Estimated by a model fitted to DFT

At the surrogate r2SCAN level, interstitial Mn carrying total charge -1 in silicon shows an activation energy for migration of 0.78 eV.
At the estimated HSE06 level, a nearest-neighbor pair of Ti in place of one Al atom and substitutional Fe on the Al sublattice in wurtzite AlN (P63mc) (remark: shallow levels aren't counted) shows a -1/-2 thermodynamic level (from VBM) of 5.47 eV.
According to ML-predicted HSE06, a nearest-neighbor pair of a Mn atom at an interstitial site and a Nb atom occupying a Sc site in cubic Sc2O3 (Ia-3) has a binding energy (positive if they attract) (between neutral defects) of 0.74 eV.
According to ML-HSE06, the Sb_In-Ta_In complex in zinc-blende InP (F-43m) has a binding energy for Sb_In(+1) + Ta_In(+2) → Sb_In–Ta_In(+3) of -0.51 eV.
According to estimated HSE06, Fe on Hf's site next to Ta on Zr's site in HfZrO4 (Pc) (an ordered alloy) has a defect-pair binding energy for Fe_Hf(-1) + Ta_Zr(+1) → Fe_Hf–Ta_Zr(0) of 0.26 eV.
According to ML-estimated HSE06, substitutional Cu on the Ge sublattice next to Te on the O site in α-quartz GeO2 (remark: shallow levels aren't counted) has a transition level above valence band (+4/+3) of 0.49 eV.
According to ML-predicted HSE06, the F_i defect directly beside the P_O substitutional defect in fluorite CeO2 (remark: shallow levels aren't counted) has an energy of the +2/0 transition above the valence band top of 2.07 eV.
At the estimated HSE06 level, Sr at an Y site beside substitutional Li on the Y sublattice in cubic Y2O3 (remark: shallow levels aren't counted) shows a -1/-2 thermodynamic level (from VBM) of 1.71 eV.